amorphous SiTeS (atomic ratio Si:Te:S = 10:61:29) by an ML model of a learned potential → density 4.6 g/cm³
amorphous GeSiTe (atomic ratio Ge:Si:Te = 24:7:69) by an ML model of a learned potential → density 5.1 g/cm³
amorphous Si–Ta–Mg–O–N (31.5 at.% Si, 3.8 at.% Ta, 2.3 at.% Mg, 38.1 at.% O and 24.4 at.% N) by an ML model of a learned potential → density 3.3 g/cm³
amorphous AsSe (atomic ratio As:Se = 17:83) by an ML model of a learned potential → density 4.1 g/cm³